* RbCu₃TiSe₄ [No. 215]: ML-hybrid DFT (HSE06) predicted band gap 2.40 eV
* ZnBeTe2 [Pca21]: ML-hybrid DFT (HSE06) predicted band gap 2.76 eV
* LaCoGeO6 [P-31c]: ML-hybrid DFT (HSE06) predicted band gap 1.99 eV
* strontium pyrotantalate [No. 4]: an ML model of an optimally tuned hybrid with spin-orbit coupling predicted band gap 5.38 eV